All results below come from a machine-learned surrogate that estimates what the named method would give; none is a calculation or measurement. Some random noise has been added.

As for the B_i defect adjacent to Pd occupying one B site in bulk hexagonal BN, the binding energy (separated minus paired, all defects neutral) with surrogate HSE06 comes out at 8.00 eV.
System: the 1NN complex of Zn occupying one W site with one C atom in place of a host S atom in monolayer WS2; functional: surrogate HSE06; pair binding energy (energy of the isolated neutral defects minus that of the neutral pair): about 1.5 eV.
Estimated stepwise interstitial binding energy for the defect in Si made by adding the C_i defect to a vacancy whose nearest neighbours include one B (remark: all defects neutral) (surrogate HSE06): 5.32 eV.
For a layer of Ag(111) on a substrate of Ni2B(112) (CuAl2 structure) with N at 2/3 monolayer coverage sandwiched between them (remark: not checked against measurements), surrogate r2SCAN gives the interfacial work of separation (both surfaces relaxed, impurity retained by the one that binds it more strongly) as 1.0 J/m2.
With exchange and correlation described by surrogate HSE06, the defect-pair binding energy for one Mg atom in place of a host In atom directly beside interstitial Sc in bixbyite In2O3 (remark: all defects neutral) is 3.79 eV.
In the surrogate r2SCAN+rVV10 description of Ni(001) on Ga2O3(010) (β-gallia structure) with 5.1 atoms of Cl per square nanometre where the two meet (remark: this method failed a lab check: a work of adhesion's change between two substrates), the work of separation (relaxed separated slabs minus the joined interface, per unit area, with the impurity on its preferred side) is 0.40 J/m².
The surrogate HSE06 result for the pairing energy (isolated neutral defects minus neutral pair, positive if bound) of P on the N sublattice and Cl at a site normally held by N side by side in bulk hexagonal BN is about 2.0 eV.
For a pair of adjacent defects in SiO2 comprising the Au_i defect and substitutional Bi on the O site (remark: all defects neutral), the binding energy at the surrogate HSE06 level of theory is about 0.7 eV.
Within surrogate HSE06, the neutral-state binding energy for GaP containing one H atom in place of a host P atom and interstitial Ni as nearest neighbours comes to 2.90 eV.
Surrogate r2SCAN predicts the minimum segregation energy (interface minus semiconductor interior, at the most favourable site) for Bi at a site normally held by Si sitting between the HfGe2 (C49) film and the Si(110) surface (remark: an idealized interface) to be about -1.37 eV.
We consider CaSi on Si(110) with a single Al interstitial at the interface (remark: an idealized interface), for which the surrogate r2SCAN solute segregation energy (energy with the dopant at its preferred interface site less that with it in the semiconductor) is about -0.96 eV.
Applied to W(110) bonded to α-cristobalite-type SiO2(111) with Cl at 2/3 monolayer coverage in between (remark: not checked against measurements), surrogate r2SCAN gives the interfacial work of separation (both surfaces relaxed, impurity retained by the one that binds it more strongly) as 0.0 J/m2.
We report the surrogate r2SCAN best-site segregation energy (interface minus semiconductor interior) for one Li atom in an interstitial position at the interface between amorphous Al2Hf2O7 and Si(001) (remark: an idealized interface; a learned potential made the glass) as about -1.55 eV.
The surrogate HSE06 data give the pair binding energy (neutral charge states, negative if unbound) for the first-neighbour pair formed by the Hf_Ge substitutional defect and substitutional In in Ge as -0.12 eV.
For Sb occupying one Si site at the Cd/Si(001) interface (remark: an idealized interface), the surrogate r2SCAN segregation energy (energy change on moving the dopant from inside the semiconductor to its most stable interface site) is -1.3 eV.
What does surrogate r2SCAN give for the interfacial segregation energy (energy at the preferred interface site, taking the semiconductor interior as zero) of one Se atom in place of a host Ge atom at the interface of ScSi on Ge(001) (remark: an idealized interface)? about -2.61 eV.
The surrogate HSE06 functional places the defect binding energy (pair and separate parts all uncharged, positive means bound) for the nearest-neighbour pair of substitutional Br on the O site and an interstitial Pt atom in rhombohedral LaAlO3 at 0.3 eV.
Modelling a defect pair in wurtzite ZnO with the Zn_i defect next to Sn at a site normally held by Zn (remark: all defects neutral) with surrogate HSE06, one finds that the binding energy is about 0.00 eV.
